Estimated by a model fitted to DFT

TbMg(100) [Pm-3m]/Ta3AlC2(0001) [P6_3/mmc]; ML-estimated r2SCAN+rVV10; work of separation 3.3 J m-2
NiSi2(110) [Fm-3m]/HgCdTe2(100) [P-4m2] [zincblende (110)]; ML-estimated r2SCAN+rVV10 (remark: this method failed a lab check: work of separation); work of separation 0.7 J m-2
Pd7Se4(010) [P2_12_12]/SrSb2O6(10-11) [P-31m]; ML-estimated r2SCAN+rVV10 (remark: this method failed a lab check: work of separation); work of separation 0.9 J m-2
Ir(001) on Mg-ended MgB2(0001) (aluminium diboride structure); ML-estimated r2SCAN+rVV10 (remark: this method has passed no lab check, and failed one on pairs that react); work of separation 4.5 J m-2
P63/mmc Er(10-10) on Fm-3m KBr(110); ML-estimated r2SCAN+rVV10 (remark: this method failed a lab check: work of separation); work of separation 0.5 J m-2
HfSiS(001) [P4/nmm]/ThOS(001) [P4/nmm]; ML-estimated r2SCAN+rVV10 (remark: this method failed a lab check: work of separation); work of separation 0.3 J m-2
CrB4(100) [Pnnm]/AgScSe2(10-10) [P-3m1]; ML-estimated r2SCAN+rVV10 (remark: this method failed a lab check: work of separation); work of separation 2.4 J m-2
Cu(110) [Fm-3m]/PtSi(101) [Pnma]; ML-estimated r2SCAN+rVV10; work of separation 2.9 J m-2